formula, symmetry, method, CIELAB lightness
YPd2Zn2, Fddd, ML-DFT (r2SCAN), 78.5
Ta2Si2Al3, P6/mmm, ML-DFT (r2SCAN), 77.5
TmSc3Ga4Au5, "Pbca, orthorhombic", ML-DFT (r2SCAN), 79.0
Cr2Ga2C, "P63/mmc, hexagonal", ML-DFT (r2SCAN), 77.5
TaCu5Au2, Pbam, ML-DFT (r2SCAN), 81.7
K2Co3Ir, "R-3m, rhombohedral", ML-DFT (r2SCAN), 75.6
TaZn2CoRh5O4, "I4/mmm, tetragonal", ML-DFT (r2SCAN), 76.1
Zr4TaCoAg2, "P-4, tetragonal", ML-DFT (r2SCAN), 78.8
SrPdGa, "P213, cubic", ML-DFT (r2SCAN), 79.0
NaSrAu2In2, "Pmn21, orthorhombic", ML-DFT (r2SCAN), 81.8
BaBe12Zn, "Fm-3c, cubic", ML-DFT (r2SCAN), 78.2
Ca6Sn4Ge8Pt9, "I4/mmm, tetragonal", ML-DFT (r2SCAN), 75.8